A fitted model's guesses for real and hypothetical materials (not simulated directly):

Q: What does ML-r²SCAN give for Cu2AgFe2 (Cmmm)?
A: The reflectance (633 nm) is 64.2 %.

Q: What does ML-r2SCAN+U give for BaVF₅ (barium vanadium fluoride) (P2₁/c)?
A: The distance to the next valence band of its spin is 0.000 eV.

Q: What does ML-r²SCAN give for intermetallic Al₆RuBi₂ (P-62m)?
A: The elastic constant (C11) is 105 GPa.

Task: estimate the ML-r²SCAN result for Mg₃MnS₄ (magnesium manganese sulfide) (P-43m).
Answer: largest thickness coupling k2 1.61 %